Neural-network predictions for real and hypothetical materials (not first-principles results).

crystal	space group	system	theory	remark	result
R-3m PtCoO2(01-12) on Cmcm NaAlF4(010)	-	-	ML-r²SCAN+rVV10 with HSE06 band edges	this method failed a lab check	Ec − EF at the interface 4.09 eV
glassy Cr-N-Si (28 at.% N and 7 at.% Si, balance Cr, 1.590 g/cm3)	-	-	ML-r²SCAN+rVV10	a learned potential made the glass	ΔEf 0.03 eV atom⁻¹
S3 Sr2 Zn1	Pnma, orthorhombic	potassium replacing strontium (K_Sr)	ML-r²SCAN with HSE06 band edges	further charges may be stable	(0/−1) acceptor level above the valence band 0.49 eV
RuGa/ZnO (0001̄) Schottky contact	-	-	ML-r²SCAN with HSE06 band edges	this method failed a lab check	Ec − EF at the interface -0.05 eV
AlNbO₄ (201̄) [C2/m] with a GaS (0001) [P6₃/mmc] overlayer	-	-	ML-r²SCAN+rVV10 with HSE06 band edges	-	valence band offset ΔEv (positive if lower in AlNbO₄) 0.68 eV
Rb3TiF7	P4/mbm	-	ML-r2SCAN meta-GGA	-	hole effective mass 5.2 mₑ
LaB₆ (111) [Pm3̄m] deposited on PbTiO₃ (100) [Pm3̄m]	-	-	ML-r²SCAN+rVV10	this method failed a lab check	ideal work of separation 1.29 J m⁻²
ZrO₂ (100) [Pca2₁] deposited on TiC (100) [Fm3̄m]	-	-	ML-r²SCAN+rVV10	this method failed a lab check	ideal work of separation 2.23 J m⁻²
Ta4CuC	P-3m1	-	ML-r2SCAN meta-GGA	-	estimated energy band gap 0.00 eV
Ca3Mg5AgF18	C2/c	(100) surface, from the bulk band edges	ML-HSE06 hybrid DFT	-	ionisation energy 8.90 eV
bilayer SnTiCl3F	-	-	ML-r²SCAN+rVV10	this method failed a lab check	W_sep 0.243 J m⁻²
MgGeP2	Cmc21	(100) surface	ML-r2SCAN meta-GGA	-	ionisation energy 5.36 eV
O4 Si1 Tc1	Cmmm, orthorhombic	-	ML-r2SCAN meta-GGA	-	bulk elastic modulus 284 GPa
Pt (001) bonded to OsO₂ (101)	-	-	ML-r²SCAN+rVV10	this method failed a lab check	ideal work of separation 2.40 J m⁻²
Nb1 Ni4 Pt1 (311) surface	F4̄3m, cubic	-	ML-r2SCAN meta-GGA	-	E_vac − EF 4.66 eV
Mn	Fm-3m	dilute In solute	ML-r2SCAN meta-GGA	-	dissolution energy from the elemental solute 0.08 eV
ZrO₂ (111) [Fm3̄m] deposited on NiF₂ (100) [P4₂/mnm]	-	-	ML-r²SCAN+rVV10	this method failed a lab check	ideal work of separation 1.48 J m⁻²
Cl1 F2 Rb1 Tl2	P2₁/m, monoclinic	-	ML-r2SCAN meta-GGA	-	hole effective mass 1.99 mₑ
junction between KNbO₃ and Sr₀.₅Ca₀.₅Sn₀.₅Ti₀.₅O₃ grown on KTaO₃(001)	-	-	an ML model of a dielectric-dependent hybrid + spin-orbit coupling	this method failed a lab check	conduction band offset ΔEc (positive if lower in KNbO₃) 1.87 eV
NbRhSn half-Heusler	-	-	ML-r2SCAN meta-GGA	-	isotopically pure average lattice thermal conductivity at 300 K (r2SCAN, BTE) 19.9 W m⁻¹ K⁻¹
Hf2 N4 Ti1 (110) surface	Fd3̄m, cubic	-	ML-r2SCAN meta-GGA	-	surface energy γ 2.01 J m⁻²
Na4 O5 W1	P1̄, triclinic	-	ML-r2SCAN meta-GGA	without LO-TO splitting	highest-frequency Γ mode without LO–TO splitting 802 cm-1
CsCr2OsO6	P312	-	ML-HSE06 hybrid DFT	-	estimated energy band gap 2.38 eV
RbHfGe2N7	Cmc21	(131) surface	ML-r2SCAN meta-GGA	-	ionisation energy 4.40 eV
F6 Mo1 Sr2 Y1	C2/m, monoclinic	-	ML-HSE06 hybrid DFT	-	optical permittivity ε_opt 2.96
glassy Si₂₆.₂Ti₇.₃P₅O₂₅.₂N₃₆.₃	-	-	ML-r2SCAN meta-GGA	a learned potential made the glass	low-frequency dielectric constant 9.4
Bi2 S4 Te1 Th1 (103) surface	P4/mmm, tetragonal	-	ML-r²SCAN+rVV10	-	surface energy γ 0.47 J m⁻²
glassy Se-In-Fe (14 at.% In and 7 at.% Fe, balance Se)	-	-	ML-r²SCAN with HSE06's shift	a learned potential made the glass; this method failed a lab check	estimated Eg (Tauc) 1.28 eV
As1 Cu1 Na2 S4	C2, monoclinic	-	ML-r²SCAN+rVV10	without LO-TO splitting	highest-frequency Γ mode without LO–TO splitting 397 cm-1
Mg1 Nb2 O8 V2	Cm, monoclinic	-	ML-r²SCAN+U	-	hole effective mass 11.1 mₑ
Be1 Mo1 W2 (001) surface	Pmma, orthorhombic	-	ML-r2SCAN meta-GGA	-	surface energy γ 2.57 J m⁻²
a-Al₂Ge₂O₇/ML WSe₂ interface	-	-	ML-r²SCAN with hybrid band edges	a learned potential made the glass; this method failed a lab check	electron barrier height 0.24 eV